amorphous Si0.56Al0.41Sr0.03OxNy (N/(N+O) = 0.23) | ML-DFT-r2SCAN (remark: a learned potential made the glass) | E_form: -2.5 eV per atom
Ge2Se (P-3m1, No. 164) | ML-DFT-PBEsol | bulk modulus B_0: 40 GPa